These calculated values have been blurred a little, so none is exact

At the approximate HSE06 level, the S_C-Al_C complex in diamond (C) shows an acceptor ionization energy (1-/0) of 4.66 eV.
According to approximate HSE06, Ca on Hf's site next to S on O's site in monoclinic HfO2 (P21/c) (remark: Ca_Hf–S_O(+4) may not be converged) has a (2+/4+) defect level above the top of the valence band of 1.09 eV.